Machine-learning estimates, not calculations

crystal, method, remark, work of separation [J m⁻²]
anti-Ruddlesden-Popper Ca4P2O (001) covered by tetragonal ZrO2 (001), ML-predicted r2SCAN+rVV10, -, 0.9
cubic LaCd (100) covered by cubic LaRu2 (100), ML-predicted r2SCAN+rVV10, -, 3
orthorhombic ZrPtGe (100) covered by cubic TaIr3 (100), ML-predicted r2SCAN+rVV10, -, 5.4
P6/mmm MgB2(0001) on P-3m1 ThCu2P2(0001), ML-predicted r2SCAN+rVV10, this method failed a lab check: work of separation, 2.1
hexagonal ScB2 (0001) covered by hexagonal Pr (0001), ML-predicted r2SCAN+rVV10, -, 4.1
hexagonal CdS (11-20) covered by cubic BaTe (100), ML-predicted r2SCAN+rVV10, -, 0.8
P42/mnm V8N(110) on Fm-3m SrF2(110), ML-predicted r2SCAN+rVV10, this method failed a lab check: work of separation, 1.3
cubic LaMg (110) covered by hexagonal LaCu2 (10-11), ML-predicted r2SCAN+rVV10, -, 1.8